Machine-learning estimates for possibly hypothetical materials (not first-principles results).

When crystalline Hf₃AlC₄ in contact with a-Al₂O₃, interfacial oxygen 7 nm⁻² is calculated with ML-r2SCAN (remark: a learned potential made the glass; this method failed a lab check), the effective work function is 4.18 eV. When the YCu₂/3C-SiC(001) interface is calculated with ML-r2SCAN, the interface energy is 1.38 J/m².